Estimated by a model fitted to DFT

Formula, Space group, System, Functional, Result
zinc-blende ZnSe, F-43m, complex of Be on the Zn sublattice and interstitial H at nearest-neighbour separation, surrogate HSE06, pair binding energy at total charge -1 0.34 eV
germanium, -, complex of Ga replacing a Ge atom and a Te atom occupying a Ge site, surrogate HSE06, reaction energy gain for Ga_Ge(-1) + Te_Ge(+2) → Ga_Ge–Te_Ge(+1) 0.83 eV